ML estimates (not simulated directly):

According to ML-DFT (r2SCAN), La5RhSn2 in Fm-3m has an estimated band gap of 0.00 eV.
According to ML-HSE06 + spin-orbit coupling, the Cd0.875Mg0.125S/MgS heterojunction, strained to GaAs (001) (remark: this method failed a lab check) has a conduction band step from Cd0.875Mg0.125S to MgS of 1.34 eV.
According to ML-DFT (r2SCAN), V3FeAs4 in Pm has a plasma frequency of 1.26 eV.
At the ML-r2SCAN+rVV10 level, a stack of two CoTeS3 monolayers (remark: this method failed a lab check) shows an energy per unit area required to separate the layers of 0.452 J/m^2.
According to ML-hybrid DFT (HSE06), BaYAgTe2S in Cmcm has an ion-clamped dielectric constant of 7.13.
At the ML-DD-RSH-CAM level, Zr-site Nb (NbZr) in CdZrN2 in I41/amd (remark: further charges may be stable) shows a donor level (+/0) above Ev of 1.57 eV.
At the ML-r2SCAN+rVV10 level, Rb5AgBi2 in P-3m1 shows an effective mass (holes) of 2.37 m0.
At the ML-r2SCAN+rVV10 level, amorphous Sn42Hf32Si16In10 oxide (remark: a learned potential made the glass) shows an energy of formation of -2.55 eV per atom.
According to ML-DFT (r2SCAN), FrRaHgSb in F-43m has an isotopically pure average lattice thermal conductivity at 300 K (r2SCAN, BTE) of 0.46 W/m-K.
According to ML-DFT (r2SCAN), the InGaP2(001)–La4Rh3 interface has an interfacial energy of -1.46 J/m^2.
At the ML-r2SCAN+rVV10 level, amorphous Se52Si20As16Hf12 (remark: a learned potential made the glass) shows an energy of formation of -0.50 eV per atom.
At the ML-DFT (r2SCAN) level, crystalline Cu3Os on amorphous ZrO2 (remark: a learned potential made the glass) shows a rigid work of separation of 1.45 J/m^2.
At the ML-r2SCAN+rVV10 with HSE06 band edges level, R-3m BaSiF6(11-20) on P-3m1 BaMg2Bi2(0001) shows a valence band step from BaMg2Bi2 to BaSiF6 of -7.21 eV.
At the ML-DFT (r2SCAN) level, MgZn2Ag4Pt in Pnma shows a plasma frequency of 6.40 eV.
At the ML-r2SCAN with HSE06 band edges level, the O-terminated diamond(111)–LaS interface (remark: this method failed a lab check) shows a φBn of 3.97 eV.
According to ML-DFT (r2SCAN), In at infinite dilution in Pt (platinum) has a dissolution energy from the elemental solute of -1.69 eV.
According to ML-DFT (r2SCAN), ZnSc5GaAl4O16 in Pc has an electron effective mass m* of 2.68 m0.
According to ML-r2SCAN+rVV10, Bi5Se8 in F-43m has a formation energy of -0.26 eV per atom.
According to ML-DFT (r2SCAN), YTaGe(001) in I4/mmm has a workfunction of 2.57 eV.
At the ML-r2SCAN+rVV10 with HSE06 band edges level, an orthorhombic Cs2Se3(010)/cubic CsBr(110) stack shows a valence band step from CsBr to Cs2Se3 of 1.96 eV.
At the ML-r2SCAN+rVV10 level, LaVZn3SeS6 in Pnma shows a shear modulus G of 24.3 GPa.
According to ML-DFT (r2SCAN), the Ga2AsSb(110)–RuAl interface has an interfacial energy of 0.87 J/m^2.
At the ML-DFT (r2SCAN) level, HfNiPd2 in P63/mmc shows a formation energy of -0.65 eV per atom.
According to ML-DFT (r2SCAN), ZrRu2 on O-terminated diamond(001) has an interfacial energy of -3.91 J/m^2.
At the ML-hybrid DFT (HSE06) level, Bi2YFeO6 in R-3 shows an ion-clamped dielectric constant of 5.46.
According to ML-DFT (r2SCAN), MgHgS2 in P3m1 has a shear modulus G of 17.1 GPa.
According to ML-DFT (r2SCAN), a (0001) slab of WN2 (tungsten dinitride) in P-6m2 (from the bulk band edges) has a valence band maximum below the vacuum level of 7.19 eV.
According to ML-DFT (r2SCAN), Sr3WN4 in Pmn21 has an electron effective mass m* of 0.93 m0.
At the ML-DFT (r2SCAN) level, amorphous Si50Ti50 (remark: a learned potential made the glass; the modulus is about 15% above a fully relaxed glass's) shows a Young's modulus of elasticity of 143 GPa.
According to ML-r2SCAN with HSE06 band edges, a Mg self-interstitial (Mg_i) in MgCN2 (magnesium cyanamide) in R-3m (growth conditions most conducive to defect formation) (remark: further charges may be stable) has a formation energy for EF in the middle of the band gap of 3.89 eV.
According to ML-DFT (r2SCAN), SrCu2GeS4 in Pmn21 has an estimated band gap of 1.39 eV.
At the ML-DFT (r2SCAN) level, Ba3Ca3Sc8Ru2 in Pmmm shows a plasma frequency of 1.69 eV.